Compound, Space group, Case, Method, Remark, Result
CCuLiO3, "P2_1/c, No. 14", "Ho incorporated on the Li sublattice, growth conditions giving the lowest defect formation energy", ML-r2SCAN with HSE06 band edges, further charges may be stable, formation energy (EF = Eg/2) 5.17 eV
SiTe4Zr(010) surface, "Cmc2_1, No. 36", -, ML-RPBE, -, hydrogen adsorption energy calculated with the RPBE functional 0.93 eV